Surrogate-model predictions

estimated r2SCAN+rVV10 predicts that cubic Mo3Si(111)/face-centered cubic Al(111) has a work of separation of 3.9 J/m². estimated r2SCAN+rVV10 predicts that rhombohedral B6P(10-11)/CaFe2O4-type SrY2O4(101) has a work of separation of 1.88 J/m². estimated r2SCAN+rVV10 gives cubic Co2MnSi(110)/tetragonal BaTiO3(110) (remark: this method failed a lab check: work of separation) a work of separation of 1.36 J/m². estimated r2SCAN+rVV10 predicts that P63/mmc Sr(10-10) on P-31m Ta2N(11-2-1) has a work of separation of 1.75 J/m². estimated r2SCAN+rVV10 gives Ce(001) on KCl(110) (remark: this method failed a lab check: a work of adhesion's change between two substrates) a work of separation of 0.53 J/m². estimated r2SCAN+rVV10 gives hexagonal Ti(10-10)/hexagonal MoSe2(0001) (remark: this method failed a lab check: work of separation) a work of separation of 1.77 J/m². estimated r2SCAN+rVV10 predicts that Fm-3m Pd(100) on Pm-3m ScAl3(111) has a work of separation of 4.51 J/m². estimated r2SCAN+rVV10 predicts that Im-3m Cs(110) on Cmcm Pd3Te2(110) has a work of separation of 1.29 J/m². estimated r2SCAN+rVV10 gives Pm-3m Sc3InN(110) on I41/amd MoB(001) a work of separation of 2.67 J/m². estimated r2SCAN+rVV10 gives Pm-3m TbMg(100) on Pmmn Cu3Al(001) a work of separation of 2.72 J/m². estimated r2SCAN+rVV10 gives monoclinic Ti8Se3(001)/tetragonal CuInS2(110) (remark: this method failed a lab check: work of separation) a work of separation of 2.3 J/m². estimated r2SCAN+rVV10 gives Im-3m Fe(110) on P63/mmc InGaO3(10-10) (remark: this method failed a lab check: work of separation) a work of separation of 2.12 J/m². estimated r2SCAN+rVV10 gives hexagonal Co(0001)/α-BaCu2Se2(001) (remark: this method failed a lab check: work of separation) a work of separation of 2.15 J/m². estimated r2SCAN+rVV10 gives tetragonal SrTiN2(001)/rhombohedral NaErS2(0001) a work of separation of 0.74 J/m². estimated r2SCAN+rVV10 predicts that tetragonal TiAl3(101)/hexagonal AlN(11-20) (remark: this method failed a lab check: work of separation) has a work of separation of 2.55 J/m². estimated r2SCAN+rVV10 predicts that Sb(0001) on Mo-ended MoB2(0001) (rhombohedral MoB2 structure) (remark: this method has passed no lab check, and failed one on pairs that react) has a work of separation of 2.03 J/m². estimated r2SCAN+rVV10 gives hexagonal YGa2(0001)/monoclinic As2Te3(001) (remark: this method failed a lab check: work of separation) a work of separation of 2.56 J/m². estimated r2SCAN+rVV10 gives CrB-type NiB(111)/cubic Li2S(111) (remark: this method failed a lab check: work of separation) a work of separation of 0.58 J/m². estimated r2SCAN+rVV10 predicts that H-phase Ti2AlN(0001)/NaCl-type KH(110) (remark: this method failed a lab check: work of separation) has a work of separation of 1.34 J/m². estimated r2SCAN+rVV10 predicts that cubic TmAu(111)/orthorhombic CaCl2(110) (remark: this method failed a lab check: work of separation) has a work of separation of 0.72 J/m². estimated r2SCAN+rVV10 gives hexagonal La(0001)/tetragonal MoB(001) a work of separation of 3.2 J/m². estimated r2SCAN+rVV10 gives tetragonal MnGa(001)/hexagonal Al5C3N(0001) (remark: this method failed a lab check: work of separation) a work of separation of 2.05 J/m². estimated r2SCAN+rVV10 predicts that body-centered cubic W(111)/body-centered cubic Nb(100) has a work of separation of 5.25 J/m². estimated r2SCAN+rVV10 predicts that CsCl-type TiRe(110)/orthorhombic Fe3Al2Si4(010) has a work of separation of 4.21 J/m². estimated r2SCAN+rVV10 gives hexagonal NdGa2(10-12)/hexagonal NbN(10-10) a work of separation of 2.24 J/m². estimated r2SCAN+rVV10 predicts that face-centered cubic Th(100)/full-Heusler Co2FeGa(100) has a work of separation of 3.68 J/m². estimated r2SCAN+rVV10 gives Fm-3m Ir(100) on Pmmn Cu3Sn(100) a work of separation of 4.18 J/m². estimated r2SCAN+rVV10 predicts that trigonal La2O2S(01-11)/tetragonal Sr2TiO4(001) has a work of separation of 0.97 J/m². estimated r2SCAN+rVV10 gives F-43m AlP(111)A on C2/c PrNbO4(22-1) a work of separation of 1.47 J/m². estimated r2SCAN+rVV10 predicts that cubic YMg(111)/hexagonal LiPd(10-11) has a work of separation of 2.23 J/m². estimated r2SCAN+rVV10 predicts that orthorhombic Y3Ge4(001)/hexagonal WC(10-11) has a work of separation of 3.41 J/m². estimated r2SCAN+rVV10 gives D0a Cu3Al(001)/orthorhombic LaBO3(100) (remark: this method failed a lab check: work of separation) a work of separation of 1.17 J/m².